Surrogate-model predictions

ML-estimated r2SCAN predicts that Mn_int^+2 in rhombohedral LaAlO3 has a migration energy of 1.41 eV.
ML-HSE06 gives a complex of a Sn_Ge substitution and interstitial F in diamond-cubic Ge (Fd-3m) a binding energy, neutral complex from neutral partners of -0.01 eV.
surrogate HSE06 gives a nearest-neighbor pair of oxygen substituting for germanium and boron replacing a silicon atom in zinc-blende SiGe (an ordered alloy) a binding energy of the -1 complex of 0.35 eV.
ML-HSE06 predicts that Ca on the Ga site paired with a Nb atom occupying a Ga site in cubic GaAs (remark: shallow levels aren't counted) has a 0/-1 transition level relative to the CBM (downward) of 0.32 eV.